Surrogate-model predictions

| Crystal | Space group | Case | Theory | Remark | Result |
|---|---|---|---|---|---|
| bixbyite In2O3 | Ia-3 | S on O's site next to a vacancy of In | estimated HSE | - | complex binding energy (S(O)¹⁺ + Va(In)⁰ → (S(O)–Va(In))¹⁺, isolated defects minus complex) 4.85 eV |
| diamond (carbon) | - | substitutional Pd dopant complexed with a N interstitial defect (Pd(C)–Nᵢ) | ML-predicted HSE | shallow levels aren't counted | donor ionization energy (1+/0) 3.86 eV |
| gallium(III) arsenide | #216 | vacancy-assisted diffusion of substitutional Sr on Ga sites, zinc-blende, q=-4 | surrogate r²SCAN | - | migration barrier 2.38 eV |
| α-quartz silicon dioxide | - | Te-on-O substitution complexed with a H interstitial defect (Te(O)–Hᵢ) | ML-estimated HSE | shallow levels aren't counted | (3+/2+) charge transition level below the CBM 7.53 eV |
| theta-aluminum oxide | - | Ga-on-Al substitution complexed with a Cl interstitial defect (Ga(Al)–Clᵢ) | estimated HSE | shallow levels aren't counted | (1+/0) charge transition level above the VBM 2.35 eV |
| m-zirconium dioxide | - | Ca-on-Zr substitution complexed with a P-on-O substitution (Ca(Zr)–P(O)) | surrogate HSE | shallow levels aren't counted | acceptor ionization energy (0/1−) 3.04 eV |
| HZO | #7 | La-on-Zr substitution complexed with a Fe interstitial defect (La(Zr)–Feᵢ), alloy with ordered site occupancy | surrogate HSE | shallow levels aren't counted | (3+/2+) charge transition level above the VBM 1.15 eV |
| hafnia | #29 | Nb-on-Hf substitution complexed with a vacant O site (Nb(Hf)–Va(O)) | ML-predicted HSE | shallow levels aren't counted | (3−/4−) charge transition level above the VBM 5.62 eV |